ML estimates for possibly hypothetical materials (not calculations).

CaAl3F11 (space group P213) | ML-HSE | optical dielectric constant 1.86
LiZnGaS3 (space group Pnma) | ML-HSE | optical dielectric constant 4.61
Li4Ag2Ge3Se3S6 (space group Fdd2) | ML-r2SCAN and PBEsol+U | optical dielectric constant 5.89
Li6MgTe4 (space group P42/nmc) | ML-r²SCAN | electronic part of the relative permittivity at the r²SCAN level 4.66
BaSrSi2O6 (space group Amm2) | ML-r²SCAN | optical dielectric constant 2.78
K6MnNiO8 (space group P42/mcm) | ML-r2SCAN+U and HSE06 | optical dielectric constant 3.04
Rb3NbSe4 (space group Pnma) | ML-HSE | optical dielectric constant 3.99
Te6O11Cl2 (space group Cmcm) | ML-r²SCAN | electronic part of the relative permittivity at the r²SCAN level 4.75
MnCr2Se4 (space group C2/m) | ML-HSE | optical dielectric constant 9.9
Ac2MgMnO6 (space group Fm-3m) | ML-HSE | optical dielectric constant 4.80
InGa3TeSe6 (space group P-1) | ML-r2SCAN and HSE06 | optical dielectric constant 7.00
Ti4Co3Ni2As6O24 (space group R3) | ML-r2SCAN+U and HSE06 | optical dielectric constant 4.07
SnV2I6 (space group P-31m) | ML-HSE | optical dielectric constant 5.21
manganic sulfate (space group P21/c) | ML-r²SCAN | optical dielectric constant 3.50
ordered ZnSe0.5S0.5 (space group I-42d) | ML-HSEsol | optical dielectric constant 5.65
PbLaRhTiO6 (space group Pc) | ML-r2SCANh | optical dielectric constant 6.94